the interface of AlP0.8125Sb0.1875 with In0.3125Ga0.6875P grown on Si(110) was studied in ML-HSE06 with spin–orbit coupling, where its estimated bandgap of In0.3125Ga0.6875P equals 1.56 eV.
Within ML-HSE06 with spin–orbit coupling, the interface of Si0.90625Sn0.09375 with Si0.9375Ge0.0625 grown on Si0.5625Ge0.4375(001) is found to have an estimated bandgap of Si0.9375Ge0.0625 of 0.85 eV.
Within ML-HSE06 with spin–orbit coupling, the interface of In0.9375Ga0.0625As0.6875P0.3125 with In0.375Ga0.625As grown on AlP0.25Sb0.75(001) is found to have an estimated bandgap of In0.375Ga0.625As of 0.397 eV.
the interface of InAs with In0.5Ga0.5P grown on GaSb(110) was studied in ML-HSE06 with spin–orbit coupling, where its estimated bandgap of In0.5Ga0.5P equals 0.486 eV.
the interface of CdS0.75Te0.25 with Hg0.25Mg0.75Se grown on Hg0.25Mg0.75Se(110) was studied in ML-HSE06 with spin–orbit coupling, where its estimated bandgap of Hg0.25Mg0.75Se equals 2.13 eV.
Within ML-HSE06 with spin–orbit coupling, the interface of Al0.9375Ga0.0625As0.75Sb0.25 with Hg0.0625Zn0.9375Se grown on In0.4375Al0.5625As0.375P0.625(001) is found to have an estimated bandgap of Hg0.0625Zn0.9375Se of 2.02 eV.
the interface of ZnSe0.1875Te0.8125 with AlSb grown on InP(110) was studied in ML-HSE06 with spin–orbit coupling, where its estimated bandgap of AlSb equals 0.95 eV.
the interface of Si0.09375Ge0.90625 with Al0.25Ga0.75As grown on AlAs0.6875Sb0.3125(001) was studied in ML-HSE06 with spin–orbit coupling, where its estimated bandgap of Al0.25Ga0.75As equals 1.18 eV.
the interface of In0.9375Al0.0625As with Al0.9375Ga0.0625As0.625Sb0.375 grown on In0.625Al0.375As(001) was studied in ML-HSE06 with spin–orbit coupling, where its estimated bandgap of Al0.9375Ga0.0625As0.625Sb0.375 equals 1.46 eV.
the interface of In0.75Al0.25Sb with CdTe grown on InSb(110) was studied in ML-HSE06 with spin–orbit coupling, where its estimated bandgap of CdTe equals 1.19 eV.
the interface of Al0.8125Ga0.1875Sb with In0.625Ga0.375As0.8125P0.1875 grown on In0.3125Al0.6875As0.75P0.25(001) was studied in ML-HSE06 with spin–orbit coupling, where its estimated bandgap of In0.625Ga0.375As0.8125P0.1875 equals 0.77 eV.
In0.125Al0.875As0.5625Sb0.4375/In0.3125Al0.25Ga0.4375As on InP(001) was studied in ML-HSE06 with spin–orbit coupling, where its estimated bandgap of In0.3125Al0.25Ga0.4375As equals 1.01 eV.
Within ML-HSE06 with spin–orbit coupling, GaSb/Al0.6875Ga0.3125P on In0.875Al0.125As(110) is found to have an estimated bandgap of Al0.6875Ga0.3125P of 0.83 eV.
the interface of In0.375Al0.4375Ga0.1875As with Zn0.5625Cd0.1875Mg0.25Se grown on InP(001) was studied in ML-HSE06 with spin–orbit coupling, where its estimated bandgap of Zn0.5625Cd0.1875Mg0.25Se equals 2.21 eV.
Within ML-HSE06 with spin–orbit coupling, the interface of In0.8125Ga0.1875As with AlAs0.9375Sb0.0625 grown on In0.375Ga0.625As(001) is found to have an estimated bandgap of AlAs0.9375Sb0.0625 of 1.67 eV.
Si0.96875Ge0.03125/Si0.15625Ge0.84375 on Si0.75Ge0.25(001) was studied in ML-HSE06 with spin–orbit coupling, where its estimated bandgap of Si0.15625Ge0.84375 equals 0.66 eV.
Within ML-HSE06 with spin–orbit coupling, the interface of AlAs0.6875Sb0.3125 with In0.875Al0.125As grown on InP(001) is found to have an estimated bandgap of In0.875Al0.125As of 0.613 eV.
the interface of In0.75Al0.1875Ga0.0625As0.5P0.5 with GaAs grown on InP(110) was studied in ML-HSE06 with spin–orbit coupling, where its estimated bandgap of GaAs equals 0.540 eV.
AlAs0.0625Sb0.9375/In0.5Ga0.5As on GaSb(001) was studied in ML-HSE06 with spin–orbit coupling, where its estimated bandgap of In0.5Ga0.5As equals 0.282 eV.
Within ML-HSE06 with spin–orbit coupling, the interface of Al0.625Ga0.375As0.125Sb0.875 with In0.375Al0.625As0.5Sb0.5 grown on AlSb(001) is found to have an estimated bandgap of In0.375Al0.625As0.5Sb0.5 of 1.10 eV.
the interface of Si0.03125Ge0.96875 with Hg0.6875Mg0.3125S0.9375Se0.0625 grown on Ge(110) was studied in ML-HSE06 with spin–orbit coupling, where its estimated bandgap of Hg0.6875Mg0.3125S0.9375Se0.0625 equals 1.31 eV.
Within ML-HSE06 with spin–orbit coupling, In0.0625Al0.9375As0.25Sb0.75/In0.5625Al0.4375As on In0.75Al0.25As(001) is found to have an estimated bandgap of In0.5625Al0.4375As of 1.14 eV.
the interface of In0.5625Ga0.4375P with In0.5Ga0.5As0.25P0.75 grown on In0.5Al0.5As(001) was studied in ML-HSE06 with spin–orbit coupling, where its estimated bandgap of In0.5Ga0.5As0.25P0.75 equals 1.22 eV.
Within ML-HSE06 with spin–orbit coupling, the interface of In0.75Al0.25As with In0.5Al0.5As0.5Sb0.5 grown on InAs(001) is found to have an estimated bandgap of In0.5Al0.5As0.5Sb0.5 of 1.04 eV.